Every entry in this file is a machine-learned estimate of what the listed functional would return, not a calculated or measured result. Some random noise has been added.

For a vacancy of C next to Ba on Si's site in 3C-SiC (F-43m), the association energy for neutral pair from neutral constituents (positive means attraction) expected from ML-estimated HSE06 hybrid DFT is 5.1 eV.
Our ML-estimated HSE06 hybrid DFT estimate of the pairing energy (isolated defects minus complex) for neutral pair from neutral constituents for a pair made of a H atom occupying a S lattice site and the Ru interstitial in zinc-blende ZnS (F4̄3m) is about 3.0 eV.
The ML-estimated HSE06 hybrid DFT binding energy (neutral pair from neutral constituents, isolated defects minus complex) for a vacancy of N next to Cd on B's site in h-BN (P63/mmc) is about 6.62 eV.
This section concerns Hf replacing La neighboring a La-site vacancy in rhombohedral LaAlO₃, whose pairing energy for neutral defects (energy cost of separating the pair) in ML-estimated HSE06 hybrid DFT is 3.8 eV.
For a system consisting of the Sn_{B}-As_{N} associate in c-BN, the ML-estimated HSE06 hybrid DFT complex binding energy for neutral pair from neutral constituents (positive means attraction) is -1.4 eV.
As for vanadium on In's site next to interstitial F in bixbyite In2O3 (Ia-3), the pairing energy (> 0 is attractive) for neutral pair from neutral constituents with ML-estimated HSE06 hybrid DFT comes out at 2.6 eV.
The short answer is that the ML-estimated HSE06 hybrid DFT association energy for neutral pair from neutral constituents (positive if bound) for the P–Au complex (P(Hf)–Au(i)) in HfO2 (Pca21) is 4.99 eV.
Our ML-estimated HSE06 hybrid DFT estimate of the association energy (> 0 is attractive) for neutral defects for Ca on Ti's site next to Ru on Ti's site in anatase TiO2 (I41/amd) is 0.9 eV.
As for the chlorine-scandium pair (Cl<sub>O</sub>–Sc<sub>i</sub>) in α-stannous oxide (P4/nmm, No. 129), the E<sub>b</sub> (neutral pair from neutral constituents, positive if bound) with ML-estimated HSE06 hybrid DFT comes out at about 0.2 eV.
The table lists the ML-estimated HSE06 hybrid DFT Eb (positive means attraction) for neutral defects for a substitutional Se impurity at the Sb site next to a substitutional S impurity at the Sb site in zinc-blende gallium(III) antimonide as about 0.5 eV.
In the ML-estimated HSE06 hybrid DFT description of Te on Se's site next to interstitial W in 2H-WSe2 (P63/mmc), the binding energy (positive if they attract) (between neutral defects) is -0.4 eV.
System: a nearest-neighbor C_O–O_i pair in rutile O2Sn; functional: ML-estimated HSE06 hybrid DFT; binding energy (positive if they attract) (between neutral defects): 3.4 eV.
With exchange and correlation described by ML-estimated HSE06 hybrid DFT, the binding energy (positive if they attract) (between neutral defects) for the Sr_Ge–Zn_i center in α-quartz GeO2 is 6.9 eV.
